Estimates for ideal, clean interfaces

Formula & Theory & Remark & Work of separation [J/m²] \\
\hline
cubic HoTl(110)/monoclinic ScTaO$_4$(110) stack & ML-predicted r2SCAN+rVV10 & this method failed a lab check: work of separation & 1.85 \\
tetragonal Pr$_2$O$_2$Te(101)/TiO$_2$(110) (P4$_2$/mnm) stack & ML-predicted r2SCAN+rVV10 & - & 0.98 \\
Al(111) on TiO2(101) (rutile structure) & ML-predicted r2SCAN+rVV10 & this method failed a lab check: a work of adhesion's change between two substrates & 1.29 \\
Ca(111)/orthorhombic perovskite-structured SrHfO$_3$(001) & ML-predicted r2SCAN+rVV10 & this method failed a lab check: a work of adhesion's change between two substrates & 1.39 \\
cubic Nb$_3$Sn(111)/hexagonal LaGa$_2$(0001) stack & ML-predicted r2SCAN+rVV10 & - & 3.73 \\
P63/mmc Pr(0001) on P63/mmc Ti3Al(0001) & ML-predicted r2SCAN+rVV10 & - & 2.65 \\
P63/mmc NiSb(10-11) on R-3m Bi4Se3(0001) & ML-predicted r2SCAN+rVV10 & - & 1.12 \\
P6422 TaSi2(10-11) on Pnnm CaBr2(100) & ML-predicted r2SCAN+rVV10 & this method failed a lab check: work of separation & 0.42 \\
trigonal Ta$_2$C(01$\bar{1}$1)/monoclinic ZrSe$_3$(001) stack & ML-predicted r2SCAN+rVV10 & this method failed a lab check: work of separation & 1.67 \\
cubic VN(100)/orthorhombic RuP$_2$(010) stack & ML-predicted r2SCAN+rVV10 & this method failed a lab check: work of separation & 1.69 \\
orthorhombic Pd$_3$S(111)/tetragonal TiAl(001) stack & ML-predicted r2SCAN+rVV10 & - & 4.59 \\
fluorite-type NiSi$_2$(111)/tetragonal TaP(101) stack & ML-predicted r2SCAN+rVV10 & - & 2.41 \\